Provenance: each value below was estimated by a machine-learned model emulating the named method, and none was calculated or measured. Some random noise has been added.

At the ML-estimated r²SCAN level, the bulk-to-interface transfer energy (dopant energy at the best interface site minus that in the semiconductor) for bismuth occupying one Si site at the interface between NbCr2 and Si(001) (remark: an idealized interface) is -1.38 eV.
The ML-estimated HSE binding energy of the complex for neutral pair from neutral constituents (> 0 is attractive) for a nitrogen–palladium defect pair (N_O–Pd_Ge) in rutile germanium dioxide (P4_2/mnm, no. 136) is 0.91 eV.
At the ML-estimated HSE level, the binding energy (positive if they attract) (between neutral defects) for a Clᵢ-V_{Cu} pair in cuprite (Cu₂O) is 1.5 eV.
The ML-estimated HSE result for the complex binding energy (positive if bound) for neutral defects of a substitutional antimony impurity next to a substitutional ruthenium impurity (Sb(Ge)–Ru(Ge)) in Ge (germanium) is about 1.1 eV.
ML-estimated HSE predicts the defect binding energy (pair and separate parts all uncharged, positive means bound) for MoS2 monolayer containing one tin atom in place of a host Mo atom and an extra zirconium atom on the monolayer as nearest neighbours to be 2.4 eV.
Q: What is the ML-estimated HSE binding energy (positive means attraction) for neutral pair from neutral constituents for the boron–molybdenum complex (Bᵢ–Moᵢ) in wurtzite GaN (P6₃mc, No. 186)? A: 1.85 eV.
In this work, the binding energy Eb for neutral defects (energy cost of separating the pair) for the phosphorus–chromium complex (P_S–Cr_i) in 2H-tungsten disulfide (P63/mmc, hexagonal) at the ML-estimated HSE level is 2.1 eV.
According to ML-estimated r²SCAN, the interface segregation energy for the As_Si substitutional defect at the interface that Si(001) forms with WSi2 (remark: an idealized interface) equals -0.69 eV.
The value we adopt for the ML-estimated HSE binding energy (positive if they attract) (between neutral defects) of the W-Fe pair (W_Ge–Feᵢ) in Ge is 2.2 eV.
Our ML-estimated r2SCAN+rVV10 estimate of the work of separation (relaxed separated slabs minus the joined interface, per unit area, with the impurity on its preferred side) for Co(0001) deposited over hydrogen at a dose of 3.8e14 cm^-2 on Ta-terminated tungsten carbide-structured TaN(10-11) (remark: this method has passed no lab check, and failed one on pairs that react) is 3.9 J m⁻².
Within the ML-estimated r2SCAN+rVV10 approximation, the work of separation (relaxed, with the impurity staying on whichever surface gives the lower energy) for LaAlO3(10-10) covered first with 10.0 atoms/nm² of oxygen and then with Mo(110) (remark: this method failed a lab check: a work of adhesion's change between two substrates) takes the value about 1.4 J m⁻².
Note that the ML-estimated r²SCAN segregation energy (energy change on moving the dopant from inside the semiconductor to its most stable interface site) for the bismuth-on-Si substitution at the interface of SiGe(001) with an overlayer of GdSi (remark: an idealized interface) is -2.8 eV.
In the case of the complex formed by cadmium incorporated on the germanium sublattice and hydrogen incorporated on the silicon sublattice in zinc blende GeSi (alloy in an ordered configuration), the association energy for neutral defects (isolated defects minus complex) from ML-estimated HSE is 2.1 eV.
Here the binding energy (cost of moving the two defects far apart, all species neutral) for a pair of adjacent defects in WS2 monolayer comprising phosphorus substituting for S and the palladium-on-W substitution is given by ML-estimated HSE as about 1.4 eV.
With the ML-estimated HSE functional, the binding energy Eb for neutral defects (positive if bound) for vanadium on Ge's site next to interstitial Mn in zinc-blende SiGe (F-43m, an ordered alloy) works out to 2.3 eV.
Property: association energy (positive means attraction) for neutral defects; system: Bi_{C}-W_{C} in cubic diamond (C); ML-estimated HSE value: 3.8 eV.
